Estimates, from a fitted model

For each compound: ML-estimated fusion temperature [K]; ML-estimated compression modulus [gigapascals]; ML-estimated heat of formation [eV atom⁻¹]
BeGeP2 (space group I-42d) 1633 93 -0.36
SeIrF₂ 926 52 -1.07
Sr26Pd8In9 1004 30.2 -0.51
GaF5 (space group P21/c) 387 19.4 -1.93
AlGd 1540 60 -0.48
PtBr 778 29.7 -0.21
Ni7B3 1376 243 -0.26
HfIr 3069 213 -0.98
SrH 1086 28.7 -0.42
TbSmO₃ 2457 150 -3.82
Ru₁₃Si₉ 1958 245 -0.49
CePt₃ 1938 171 -0.94
CoBr3 503 14.9 -0.59
Rb2HgSnSe4 956 18.8 -0.83
Al2ZnSe3I 1186 27.5 -0.99
Na₂LaBr₅ 827 20.7 -2.08